Predictions of a model fitted to DFT for materials that may not exist (not first-principles results).

Formula; Space group; Case; Method; Remark; Result
hafnium oxide with a crystalline WZrC₂ overlayer; -; -; ML-r²SCAN; "a learned potential made the glass; this method failed a lab check"; effective work function (EWF) 4.00 eV
amorphous Si71Ba23As6 oxynitride with 65% N; -; -; ML-r2SCAN+rVV10; a learned potential made the glass; mass per unit volume 3.76 g cm⁻³
Mo(La) alloy at 550 K; -; -; ML-r²SCAN; -; segregation free energy at grain boundaries (ΔF_seg) -2.16 eV
CaZnSi2O6; C2/c; Al on Zn's site; ML-HSE06; further charges may be stable; (0/-) level relative to the valence band maximum 5.92 eV